Surrogate-model predictions for real and hypothetical materials (not calculations):

Calculations on europium replacing hafnium in cubic Ca<sub>6</sub>HfO<sub>8</sub> (space group Fm-3m, #225) (at the chemical potential limit most favorable to the defect) with ML-r2SCAN with HSE06 band edges (remark: further charges may be stable) yield a formation energy for E<sub>F</sub> in the middle of the band gap of 1.02 eV.

Calculations on Sc2Te2S (space group Fdd2) with ML-r2SCAN+rVV10 yield a hole effective mass m<sub>h</sub>* of 0.36 m_0.

Calculations on a (1 7 0)-oriented surface of orthorhombic Nd<sub>3</sub>ReO<sub>7</sub> (space group Cmcm, #63) with ML-r2SCAN meta-GGA yield an E<sub>surf</sub> of 1.00 J/m2.

Calculations on rhombohedral Sc<sub>2</sub>RhAl<sub>3</sub> (space group R-3m, #166) with ML-r2SCAN meta-GGA yield a bare plasma frequency ω<sub>pl</sub> of 4.24 eV.

Calculations on orthorhombic AlZnGa (space group Pnma, #62) with ML-r2SCAN meta-GGA yield a bare plasma frequency ω<sub>pl</sub> of 7.83 eV.

With ML-r2SCAN+rVV10 with HSE06 band edges, we obtain for Hf (10-10)/PbBr<sub>2</sub> (001) (remark: this method failed a lab check) a Schottky barrier Φ<sub>n</sub> of 0.62 eV.

With ML-r2SCAN+rVV10 with HSE06 band edges, we obtain for As on La's site in La7Zn7Si3Ag7As16 (space group C2/c) (in the growth that favours it most) (remark: further charges may be stable) a formation energy for E<sub>F</sub> in the middle of the band gap of 1.66 eV.

Calculations on Sc and Ga on each other's sites in Sc3Ga (space group Pm-3n) (charge: 0) with ML-r2SCAN meta-GGA yield an energy cost of swapping two nearby atoms of 2.01 eV.

Calculations on monoclinic Sb<sub>4</sub>O<sub>4</sub>BrF<sub>3</sub> (space group Pc, #7) with ML-r2SCAN+rVV10 yield a formation energy from the elements of -1.71 eV atom⁻¹.

With ML-HSE06 hybrid DFT, we obtain for rhombohedral Al<sub>2</sub>SeS (space group R3m, #160) an ε<sub>∞</sub> of 5.52.

Calculations on a (1 1 2)-oriented surface of tetragonal ZrCu<sub>2</sub>Ge<sub>2</sub> (space group I4/mmm, #139) with ML-RPBE yield a ΔE_C (RPBE) of 3.07 eV.

Calculations on TaN (11-20) [P-62m]/InSe (0001) [P-6m2] with ML-r2SCAN+rVV10 with HSE06 band edges (remark: this method failed a lab check) yield a Schottky barrier Φ<sub>n</sub> of 0.89 eV.